a-Ga0.9Zn0.1O1.45 on AlGaAs2
functional: ML-r2SCAN with hybrid band edges
remark: a learned potential made the glass; this method failed a lab check
CBO (barrier for electrons): -0.85 eV

a-Zr0.9Sr0.1O1.9 on Si
functional: ML-r2SCAN with hybrid band edges
remark: a learned potential made the glass; this method failed a lab check
CBO (barrier for electrons): 1.25 eV

a-Hf0.8Zn0.2O1.8 on GaN
functional: ML-r2SCAN with hybrid band edges
remark: a learned potential made the glass; this method failed a lab check
CBO (barrier for electrons): 1.67 eV

a-Sc0.6Zr0.4O1.7 on GaP
functional: ML-r2SCAN with hybrid band edges
remark: a learned potential made the glass; this method failed a lab check
CBO (barrier for electrons): 1.20 eV

a-Al0.5Ta0.5O1.71N0.19 on GaN
functional: ML-r2SCAN with hybrid band edges
remark: a learned potential made the glass; this method failed a lab check
CBO (barrier for electrons): 1.58 eV

a-Si0.8Hf0.2O2 on Ga2AsSb
functional: ML-r2SCAN with hybrid band edges
remark: a learned potential made the glass; this method failed a lab check
CBO (barrier for electrons): 3.94 eV

a-Dy0.6Hf0.4O1.46N0.16 on 4H-SiC
functional: ML-r2SCAN with hybrid band edges
remark: a learned potential made the glass; this method failed a lab check; 4f levels left out
CBO (barrier for electrons): 0.26 eV

amorphous Hf0.8Ho0.2O1.9 on 4H-SiC
functional: ML-r2SCAN with hybrid band edges
remark: a learned potential made the glass; this method failed a lab check; 4f levels left out
CBO (barrier for electrons): 0.74 eV

a-Si0.6Pr0.4O1.8 on InAs
functional: ML-r2SCAN with hybrid band edges
remark: a learned potential made the glass; this method failed a lab check; 4f levels left out
CBO (barrier for electrons): 4.18 eV

a-Ca2La2O5 on GaN
functional: ML-r2SCAN with hybrid band edges
remark: a learned potential made the glass; this method failed a lab check
CBO (barrier for electrons): 1.42 eV

a-Al0.8Ge0.2O1.16N0.29 on Ge
functional: ML-r2SCAN with hybrid band edges
remark: a learned potential made the glass; this method failed a lab check
CBO (barrier for electrons): 1.97 eV

a-MgO0.86N0.1 on 4H-SiC
functional: ML-r2SCAN with hybrid band edges
remark: a learned potential made the glass; this method failed a lab check
CBO (barrier for electrons): -0.79 eV

amorphous Dy2Si2O7 on monolayer MoSe2
functional: ML-r2SCAN with hybrid band edges
remark: a learned potential made the glass; this method failed a lab check; 4f levels left out
CBO (barrier for electrons): 2.52 eV

a-Ba0.5Ta0.5O1.27N0.32 on GaN
functional: ML-r2SCAN with hybrid band edges
remark: a learned potential made the glass; this method failed a lab check
CBO (barrier for electrons): 1.60 eV

amorphous La0.9Ba0.1O1.45 on monolayer MoSe2
functional: ML-r2SCAN with hybrid band edges
remark: a learned potential made the glass; this method failed a lab check
CBO (barrier for electrons): 3.34 eV

amorphous Nd0.7Hf0.3O1.65 on GaN
functional: ML-r2SCAN with hybrid band edges
remark: a learned potential made the glass; this method failed a lab check; 4f levels left out
CBO (barrier for electrons): 1.62 eV

a-Dy2O3 on SiGe3
functional: ML-r2SCAN with hybrid band edges
remark: a learned potential made the glass; this method failed a lab check; 4f levels left out
CBO (barrier for electrons): 2.09 eV

a-B0.6Zn0.4O0.79N0.34 on Si3Ge
functional: ML-r2SCAN with hybrid band edges
remark: a learned potential made the glass; this method failed a lab check
CBO (barrier for electrons): 1.90 eV

a-Hf0.9Zr0.1O2 on InGaSb2
functional: ML-r2SCAN with hybrid band edges
remark: a learned potential made the glass; this method failed a lab check
CBO (barrier for electrons): 2.90 eV

a-B0.8Ba0.2O1.4 on 1L MoSe2
functional: ML-r2SCAN with hybrid band edges
remark: a learned potential made the glass; this method failed a lab check
CBO (barrier for electrons): 2.94 eV

amorphous Ta0.8Zr0.2O2.4 on InGaAs2
functional: ML-r2SCAN with hybrid band edges
remark: a learned potential made the glass; this method failed a lab check
CBO (barrier for electrons): 2.09 eV

a-Al2Ba2Se5 on 4H-SiC
functional: ML-r2SCAN with hybrid band edges
remark: a learned potential made the glass; this method failed a lab check
CBO (barrier for electrons): 0.55 eV

amorphous Ti0.8In0.2O1.9 on InGaAs2
functional: ML-r2SCAN with hybrid band edges
remark: a learned potential made the glass; this method failed a lab check
CBO (barrier for electrons): 1.49 eV

a-La0.9Ga0.1O1.5 on 1L MoS2
functional: ML-r2SCAN with hybrid band edges
remark: a learned potential made the glass; this method failed a lab check
CBO (barrier for electrons): 3.70 eV